Rough figures, taken from calculations and perturbed at random

We ran approximate hybrid DFT (HSE06) on Zr on Y's site next to a vacancy of O in cubic Y2O3 in Ia-3 and found that its (+2/+1) double donor level above the valence band is 3.65 eV.

We ran approximate hybrid DFT (HSE06) on the C_As-Ga_As complex in gallium arsenide and found that its complex binding energy (energy cost of separating the pair) for C_As⁻¹ + Ga_As⁺¹ ⇌ (C_As-Ga_As)⁰ is 0.48 eV.

When the B_C-Si_C complex in diamond (carbon) is calculated with approximate hybrid DFT (HSE06), the complex binding energy (energy cost of separating the pair) for B_C⁻¹ + Si_C⁰ + 2 h⁺ ⇌ (B_C-Si_C)⁺¹ is 0.4 eV.

When the V_O-Hᵢ complex in antiferrodistortive strontium titanate is calculated with approximate hybrid DFT (HSE06) (remark: sensitive to the host's soft mode; the perfect host can distort, which the reference lacks; the atom fills the vacancy), the complex binding energy (energy cost of separating the pair) for n-type limit, E_F = E_c is 2.1 eV.